Machine-learning estimates, not calculations

compound; symmetry; system; functional; remark; result
4H-silicon carbide; P6_3mc, hexagonal; Si-on-C antisite next to a Pt atom occupying a C lattice site; surrogate hybrid DFT (HSE06); shallow levels aren't counted; trap level E_t − E_v (+/2+) 0.93 eV
β-silicon nitride; P6_3/m, hexagonal; Zr atom occupying a Si lattice site next to a P atom occupying a N lattice site; estimated hybrid DFT (HSE06); shallow levels aren't counted; trap level E_t − E_v (2−/−) 4.7 eV
C; Fd-3m; O on C's site next to interstitial Cu; surrogate hybrid DFT (HSE06); shallow levels aren't counted; trap depth E_c − E_t (0/+) 3.24 eV
zinc-blende boron nitride; -; Cr interstitial next to a N-on-B antisite; ML-hybrid DFT (HSE06); -; binding energy for N_B^{×} + Cr_i^{×} → (N_B-Cr_i)^{×} (positive if bound) 4.03 eV
gallium nitride (GaN); -; migration of the W_Ga–Va_Ga pair, 3- charge state; surrogate hybrid DFT (HSE06); -; migration barrier 2.66 eV
monoclinic HfO2; P21/c; Al on Hf's site next to interstitial K; estimated hybrid DFT (HSE06); -; binding energy for Fermi level at the host's own trapped hole's level (positive if bound) 0.47 eV
α-quartz SiO2; P3221; C on O's site next to interstitial C; surrogate hybrid DFT (HSE06); shallow levels aren't counted; trap depth E_c − E_t (0/+) 4.04 eV
theta-Al2O3; C2/m; S on O's site next to Ti on Al's site; estimated hybrid DFT (HSE06); shallow levels aren't counted; trap depth E_c − E_t (+/3+) 5.9 eV
HfZrO4; Pc; La on Zr's site next to interstitial Cr, an ordered alloy; ML-predicted hybrid DFT (HSE06); -; binding energy for La_Zr′ + Cr_i^{••••} → (La_Zr-Cr_i)^{•••} (positive if bound) 0.95 eV
hexagonal lanthanum oxide; P-3m1, trigonal; C atom occupying a La lattice site next to a C atom occupying a La lattice site; surrogate hybrid DFT (HSE06); -; binding energy for C_La^{•} + C_La^{•} → (C_La-C_La)^{••} (positive if bound) 1.2 eV
wurtzite AlN; P63mc; Sc on Al's site next to interstitial Cr; ML-estimated hybrid DFT (HSE06); -; binding energy for neutral defects (positive if bound) 0.58 eV
β-Ga2O3; C2/m; C on O's site next to Na on Ga's site; ML-hybrid DFT (HSE06); -; binding energy for C_O^{••} + Na_Ga′′ → (C_O-Na_Ga)^{×} (positive if bound) 2.12 eV
silicon (Si); -; H interstitial next to substitutional P; ML-predicted hybrid DFT (HSE06); -; binding energy for P_Si^{•} + H_i^{•} → (P_Si-H_i)^{••} (positive if bound) -0.48 eV
disilicon dinitride oxide (Si2N2O); Cmc2_1, orthorhombic; Ga atom occupying an O lattice site next to an Al atom occupying a Si lattice site; surrogate hybrid DFT (HSE06); -; binding energy for neutral defects (positive if bound) 2.84 eV
germanium (Ge); -; diffusion of interstitial Sb, 3+ charge state; ML-DFT (r2SCAN); -; migration barrier 1.42 eV
ZrSiO4; I41/amd; Ni migration by the interstitial mechanism, zircon-type, charge +1; surrogate hybrid DFT (HSE06); -; migration barrier 0.38 eV
zinc-blende GaP; F-43m; Nb on Ga's site next to S on P's site; ML-predicted hybrid DFT (HSE06); shallow levels aren't counted; trap depth E_c − E_t (+/2+) 1.77 eV
cubic Y2O3; Ia-3; Li on Y's site next to Zn on Y's site; ML-hybrid DFT (HSE06); shallow levels aren't counted; trap level E_t − E_v (0/+) 0.93 eV
IGZO (InGaZnO4); P2/m, monoclinic; Y atom occupying an In lattice site next to a W atom occupying a Ga lattice site, modeled as an ordered alloy; ML-predicted hybrid DFT (HSE06); -; binding energy for neutral defects (positive if bound) 0.07 eV
nickel monosilicide (NiSi); Pnma, orthorhombic; migration of the Se_Si–Va_Si pair, orthorhombic; ML-estimated DFT (r2SCAN); -; migration barrier 1.78 eV
antiferrodistortive strontium titanate; -; Mg atom occupying a Ti lattice site next to a C atom occupying an O lattice site; estimated hybrid DFT (HSE06); -; binding energy for C_O′ + Mg_Ti′′ → (C_O-Mg_Ti)′′′ (positive if bound) -0.31 eV